Machine-learning estimates for real and hypothetical materials.

When RhPt$_2$Zn$_4$ in I4/mmm is calculated with ML-r2SCAN meta-GGA, the sunlight absorbed by an opaque piece is 38 %.
We ran ML-r2SCAN meta-GGA on Y2GaAs in P21/m and found that its sunlight absorbed by an opaque piece is 58 %.